Estimates for ideal, clean interfaces

compound & theory & remark & work of separation W$_{sep}$ [J m-2] \\
\hline
PtGe$_2$(110) (Pnnm)/MgB$_2$(10$\bar{1}$0) (P6/mmm) junction & estimated r²SCAN+rVV10 & - & 2.09 \\
Ir(111)/PtSi(111) interface & estimated r²SCAN+rVV10 & this method has passed no lab check, and failed one on pairs that react & 3.63 \\
CaHI(001) (P4/nmm)/CuAlO$_2$(01$\bar{1}$2) (R$\bar{3}$m) junction & estimated r²SCAN+rVV10 & - & 0.31 \\
Ga(111) (Cmce)/Ca$_2$AsI(0001) (R$\bar{3}$m) junction & estimated r²SCAN+rVV10 & this method failed a lab check: work of separation & 0.29 \\
Sr$_3$SnO(110) (Pm$\bar{3}$m)/Au(111) (Fm$\bar{3}$m) junction & estimated r²SCAN+rVV10 & - & 1.4 \\
YH$_2$(110) (Fm$\bar{3}$m)/K(100) (Im$\bar{3}$m) junction & estimated r²SCAN+rVV10 & - & 0.63 \\
Pnma HfSi(001) on Pca21 ZrO2(100) & estimated r²SCAN+rVV10 & this method failed a lab check: work of separation & 1.91 \\
P63/mmc Be(10-10) on I4/mcm Hf2Si(001) & estimated r²SCAN+rVV10 & - & 3.71 \\
Ti(10$\bar{1}$1) (P6$_3$/mmc)/In(101) (I4/mmm) junction & estimated r²SCAN+rVV10 & - & 2.84 \\
P63/mmc Ti2AlC(0001) on Fddd TiGe2(111) & estimated r²SCAN+rVV10 & - & 3.74 \\
VIr$_3$(111) (Pm$\bar{3}$m)/Ti$_2$C(111) (Fd$\bar{3}$m) junction & estimated r²SCAN+rVV10 & - & 5.88 \\
Ru(10$\bar{1}$0) (P6$_3$/mmc)/BaI$_2$(001) (Pnma) junction & estimated r²SCAN+rVV10 & this method failed a lab check: work of separation & 1.17 \\
Ru(10$\bar{1}$0) (P6$_3$/mmc)/Cs$_2$O(0001) (R$\bar{3}$m) junction & estimated r²SCAN+rVV10 & this method failed a lab check: work of separation & 0.9 \\
HgCdTe$_2$(100) (P$\bar{4}$m2) [zincblende (110)]/Bi$_2$O$_2$Se(101) (I4/mmm) junction & estimated r²SCAN+rVV10 & - & 0.3 \\
Fe$_2$B(001) (I4/mcm)/TiB$_2$(0001) (P6/mmm) junction & estimated r²SCAN+rVV10 & - & 5.74 \\
CoSi$_2$(110) (Fm$\bar{3}$m)/Y$_6$WO$_{12}$(10$\bar{1}$1) (R$\bar{3}$) junction & estimated r²SCAN+rVV10 & this method failed a lab check: work of separation & 1.69 \\